Surrogate-model predictions

formula	method	remark	result
Fd-3m Si(111) on I-42d CuPN2(100)	estimated r²SCAN+rVV10	-	work of separation (WoS) 2.35 J/m²
Zr5Te6(10-10)/Ge2As2Te5(0001)	estimated r²SCAN+rVV10	this method failed a lab check: work of separation	work of separation (WoS) 0.37 J/m²
Ru2Si(010)/ZrB12(110)	estimated r²SCAN+rVV10	-	work of separation (WoS) 4.93 J/m²
K(110) on YF3(111) (β-YF3 structure)	estimated r²SCAN+rVV10	this method failed a lab check: a work of adhesion's change between two substrates	interfacial cleavage energy 0.51 J/m²
Pd3S(110)/Ga2Se3(010)	estimated r²SCAN+rVV10	this method failed a lab check: work of separation	work of separation (WoS) 1.5 J/m²
Bi2GeO5(110)/LaBO3(100)	estimated r²SCAN+rVV10	-	work of separation (WoS) 1.04 J/m²
Nb2O5(001)/ZnV2O6(10-1)	estimated r²SCAN+rVV10	-	work of separation (WoS) 0.85 J/m²
Fm-3m LaH2(111) on Fddd TiSi2(001)	estimated r²SCAN+rVV10	-	work of separation (WoS) 1.97 J/m²